Estimated by a model fitted to DFT

With ML-predicted r²SCAN+rVV10, we obtain for Rb$_2$Se$_3$(110)/Mg$_3$Sb$_2$(0001) a work of separation of 0.6 J/m². Calculations on Cmcm ZrSi(010) on I-42m Cu2HgGeS4(110) with ML-predicted r²SCAN+rVV10 (remark: this method failed a lab check: work of separation) yield a work of separation of 1.5 J/m². With ML-predicted r²SCAN+rVV10, we obtain for TbMg(110)/BaZnOS(110) (remark: this method failed a lab check: work of separation) a work of separation of 2.2 J/m². With ML-predicted r²SCAN+rVV10, we obtain for Y$_3$Ge$_5$(001)/Mo$_3$B$_2$(100) a work of separation of 3 J/m². With ML-predicted r²SCAN+rVV10, we obtain for Zr$_3$GeO$_8$(103)/TlAgTe(001) a work of separation of 0.9 J/m². With ML-predicted r²SCAN+rVV10, we obtain for BaHBr(001)/ZrS$_2$(0001) a work of separation of 0.3 J/m². Calculations on F-43m GaAs(110) on P4/nmm AgLaOS(001) with ML-predicted r²SCAN+rVV10 yield a work of separation of 0.9 J/m². With ML-predicted r²SCAN+rVV10, we obtain for Ba$_2$Nb$_5$O$_9$(001)/PdP$_2$O$_6$(010) (remark: this method failed a lab check: work of separation) a work of separation of 1.8 J/m². Calculations on NaHF$_2$(01-12)/cubic GeTe(110) with ML-predicted r²SCAN+rVV10 yield a work of separation of 0.2 J/m². Calculations on a film of Sc(0001) on Sc$_2$Si$_2$O$_7$(110) with ML-predicted r²SCAN+rVV10 (remark: this method failed a lab check: a work of adhesion's change between two substrates) yield a work of separation of 1.6 J/m². Calculations on AlInAs$_2$(100) [zincblende (110)]/Sr$_3$SiO(100) with ML-predicted r²SCAN+rVV10 yield a work of separation of 1 J/m². Calculations on V$_3$B$_4$(112)/PaN(100) with ML-predicted r²SCAN+rVV10 yield a work of separation of 2.5 J/m².